Estimates for ideal, clean interfaces

Co2MnGe(110) covered by Nb(110) | surrogate r2SCAN+rVV10 | interfacial work of separation 4.52 J/m^2
BaZnOS(011) covered by CdAs2(100) | surrogate r2SCAN+rVV10 | interfacial work of separation 0.74 J/m^2
CuCrO2(11-20) covered by LiCl(100) | surrogate r2SCAN+rVV10 | interfacial work of separation 0.7 J/m^2
Nb5Si3(101) covered by PrB6(111) | surrogate r2SCAN+rVV10 | interfacial work of separation 3.05 J/m^2
HoHg(100) covered by Zn(0001) | surrogate r2SCAN+rVV10 | interfacial work of separation 2.19 J/m^2
Pm-3m HoRh(111) on P63/mmc Ti3SiC2(0001) | surrogate r2SCAN+rVV10 | interfacial work of separation 4.21 J/m^2
GaSb(110) covered by La2Hf2O7(110) | surrogate r2SCAN+rVV10 | interfacial work of separation 0.46 J/m^2
Pm-3m MgAu(110) on P63mc AlN(10-10) | surrogate r2SCAN+rVV10 (remark: this method failed a lab check: work of separation) | interfacial work of separation 1.62 J/m^2